C12H9O3VS (space group R3c, no. 161); ML-r²SCAN+rVV10 shifted to the HSE06 gap; refractive index at 589 nm 2.1
Tl3CuCd2F9 (space group P-3m1, no. 164); ML-DFT-r2SCAN; conduction-band effective mass parallel to the ab plane 13 m_e
Zr3V (space group Cmcm, no. 63); ML-DFT-r2SCAN; largest principal plasma frequency 2.8 eV
Ca2Pt5Ga4 (space group Fmmm); ML-DFT-r2SCAN (remark: probably metallic, and in good metals electrons carry most of the heat); minimum phonon thermal conductivity 0.67 W/(m K)